Surrogate-model predictions

| compound | method | remark | work of separation [J/m²] |
|---|---|---|---|
| Ag<sub>2</sub>F(01-11)/K<sub>2</sub>UO<sub>4</sub>(001) interface | ML-r2SCAN+rVV10 | this method failed a lab check: work of separation | 0.5 |
| Au(100)/YGe<sub>3</sub>(010) interface | ML-r2SCAN+rVV10 | - | 2.7 |
| Pd<sub>3</sub>B(001)/MgCl<sub>2</sub>(0001) interface | ML-r2SCAN+rVV10 | this method failed a lab check: work of separation | 0.3 |
| LaRu<sub>2</sub>(100)/PrPt<sub>2</sub>(110) interface | ML-r2SCAN+rVV10 | - | 3.6 |